Estimates for ideal, clean interfaces

[surrogate r2SCAN+rVV10] rhombohedral AgInO2(01-12)/hexagonal AcCl3(10-10) interface: interfacial work of separation = 0.5 J m⁻²
[surrogate r2SCAN+rVV10] B2 TiRe(111)/TiSi2(010) (Fddd) interface: interfacial work of separation = 5.1 J m⁻²